Values estimated by a neural network for possibly hypothetical materials.

Crystal, Symmetry, Theory, Estimated band gap [eV]
tetragonal Ti5Mo4Zn, "P4/mmm, No. 123", ML-r2SCAN meta-GGA, 0.00
Lu3Si2GeS3, Fddd, ML-r2SCAN+rVV10, 0.00
AlB4, P42/nmc, ML-r2SCAN meta-GGA, 0.00
Na2SrOF2, I4/mmm, ML-r2SCAN+rVV10, 2.67